compound  symmetry  theory  g(EF) [per eV per atom]
Li2TaAl  P4mm, tetragonal  ML-r²SCAN  0.378
Sr6GdMg15Sc2  P-3m1, trigonal  ML-r²SCAN  0.706
Sc6SnSe5  C2/m, monoclinic  ML-r2SCAN+rVV10  0.509
Y8Ga6AgAu  Pmm2, orthorhombic  ML-r²SCAN  0.578
ScNiAl2  Cmcm, orthorhombic  ML-r²SCAN  0.384
VAu2Pt3  Fddd, orthorhombic  ML-r²SCAN  0.630
Sc2Al8Ga3CuRu10  P4/mmm, tetragonal  ML-r²SCAN  0.595
SrBGe  Imm2  ML-r²SCAN  0.292
SrZrNi2As2  P63/mmc  ML-r²SCAN  0.390
La2Pt4GeSb3  P-4m2  ML-r²SCAN  0.366
Ca2Y2AlGaCo2  P-6m2, hexagonal  ML-r²SCAN  0.702
Ca2VSn  Amm2  ML-r²SCAN  0.355
CaCuSi6Ge2Pt10  P3m1, trigonal  ML-r²SCAN  0.248
LaRhFe2B2  Cmmm, orthorhombic  ML-r²SCAN  0.393
Ca8Mg2Zn  P1, triclinic  ML-r²SCAN  0.98
NbW5Fe6  Immm  ML-r²SCAN  0.647
LiMg6Al6Pt5  P-3, trigonal  ML-r²SCAN  0.344
La3Cu8In  R3m, rhombohedral  ML-r²SCAN  0.404
Ag7Zn2GaBi2  Cmmm, orthorhombic  ML-r²SCAN  0.314
Ni6PdPt5  Immm  ML-r²SCAN  1.12
CaGa2SnRh3  P4/nmm, tetragonal  ML-r²SCAN  0.417
Nb6WPd  Pm-3  ML-r²SCAN  1.01
VMoAs2  Pmc21, orthorhombic  ML-r²SCAN  0.354
Sc3As2Se  P-3m1, trigonal  ML-r2SCAN+rVV10  0.279